Rough figures, taken from calculations and perturbed at random

approximate HSE06 predicts that F in place of one O atom paired with substitutional N on the O sublattice in bixbyite In2O3 has a binding energy (positive if they attract) (F_O(+1) + N_O(+1) → F_O–N_O(+2)) of 0.05 eV.

approximate HSE06 predicts that the Si_Hf-Cu_i pair in monoclinic HfO2 has a binding energy of the complex formed via Si_Hf(-1) + Cu_i(+1) → Si_Hf–Cu_i(0) of 1.66 eV.

approximate HSE06 gives the first-neighbour pair formed by Cd substituting for Ga and substitutional Cd on the Ga site in wurtzite GaN (space group P63mc) an energy gain upon Cd_Ga(-1) + Cd_Ga(0) → Cd_Ga–Cd_Ga(-1) of 0.18 eV.

approximate HSE06 gives the Si monovacancy and a vacancy on the C sublattice side by side in 4H-SiC (space group P63mc) (remark: v_Si can rearrange into a lower defect) a pair binding energy at total charge 0 of 4.17 eV.